About these data: all values are estimated by a machine-learned model of the named method and are neither calculated nor measured. Some random noise has been added.

Modelling HfZrO4 (Pc) with the Mn-on-Hf substitution sitting right next to P on the O sublattice with ML-estimated HSE06, one finds that the pair binding strength (energy by which the neutral pair lies below its separate neutral constituents) is about 3.6 eV.
Within ML-estimated r2SCAN, the relaxed work of separation for a film of Cu(111) on MnP-type NiSi(011) with 11.3 P atoms per square nanometre at the interface (remark: not checked against measurements) comes to 1.3 J/m2.
Applied to the Sb_In substitutional defect with a single Si atom replacing In as its nearest neighbour in In2O3, ML-estimated HSE06 gives the binding energy (drop in energy from two distant neutral defects to one neutral pair) as -0.7 eV.
The ML-estimated r2SCAN prediction for the impurity-modified work of separation of NbB(010) (CrB structure) coated with TiN(001), with Cl impurities at 9.6e14 cm⁻² at the boundary (remark: not checked against measurements) is 0.3 J/m2.
System: B occupying one Ga site paired with O at an interstitial site at nearest-neighbour distance in crystalline InGaZnO4, with Ga and Zn ordered in rows; functional: ML-estimated HSE06; pair binding energy (energy of the isolated neutral defects minus that of the neutral pair): 0.4 eV.
